Machine-learning estimates, not calculations

I-42m V3S(110) on P6/mmm ThIr5(0001) by ML-estimated r²SCAN+rVV10 => work of separation W_sep 4.62 J/m^2
Pm-3n W(100)/Fm-3m NbN(100) junction by ML-estimated r²SCAN+rVV10 => work of separation W_sep 3.64 J/m^2
Pm-3m HoTl(111)/P6_3/mmc Ta4AlC3(0001) junction by ML-estimated r²SCAN+rVV10 => work of separation W_sep 3.2 J/m^2
P4_2/mnm MoO2(001)/I-42m NiSi3P4(102) junction by ML-estimated r²SCAN+rVV10 (remark: this method failed a lab check: work of separation) => work of separation W_sep 1.32 J/m^2
C2/c BiVO4(110)/I4_1/a CaMoO4(101) junction by ML-estimated r²SCAN+rVV10 => work of separation W_sep 1.36 J/m^2
Cr(110)/MnP-structured NiSi(011) stack by ML-estimated r²SCAN+rVV10 (remark: this method has passed no lab check, and failed one on pairs that react) => work of separation W_sep 3.79 J/m^2
Pmmn Cu3Sn(100)/Cmcm YGe(111) junction by ML-estimated r²SCAN+rVV10 => work of separation W_sep 1.8 J/m^2
P6_3/mmc BaNiO3(10-10)/P2_1/c Pb2O3(10-2) junction by ML-estimated r²SCAN+rVV10 => work of separation W_sep 0.66 J/m^2